Estimated by a model fitted to DFT

Within estimated HSE06, the Ti-on-W substitution and a single Nb atom replacing W side by side in bulk 2H-WS2 is found to have a binding energy, neutral complex from neutral partners of -0.07 eV.
Within ML-HSE06, a complex of substitutional Ni on the Si site and S occupying one C site at nearest-neighbour separation in 4H-SiC is found to have a binding energy associated with Ni_Si(-1) + S_C(+2) → Ni_Si–S_C(+1) of 1.74 eV.
The Cr interstitial adjacent to O on the Al sublattice in α-Al2O3 was studied in estimated HSE06, where its charge-conserving binding energy for O_Al(-2) + Cr_i(+1) → O_Al–Cr_i(-1) equals 4.41 eV.
The 1NN complex of a single Li interstitial with the Nb_Hf substitutional defect in baddeleyite-type HfO2 was studied in ML-predicted HSE06, where its binding energy in the neutral charge state equals 1.45 eV.
Within ML-predicted HSE06, the La_In-Cu_i complex in bixbyite In2O3 (Ia-3) is found to have a stabilization energy of the pair in La_In(0) + Cu_i(+2) → La_In–Cu_i(+2) of 0.18 eV.
Cl on O's site next to S on O's site in Si2N2O (Cmc21) was studied in ML-HSE06, where its E_B (neutral) equals 0.15 eV.
Within surrogate HSE06, a complex of As in place of one O atom and substitutional In on the Zr sublattice in monoclinic ZrO2 is found to have a pair binding energy at total charge +1 of 1 eV.
O at a site normally held by N and an interstitial Ni atom on neighbouring sites in h-BN (P63/mmc) was studied in ML-HSE06, where its association energy for O_N(+1) + Ni_i(+1) → O_N–Ni_i(+2) equals -1.88 eV.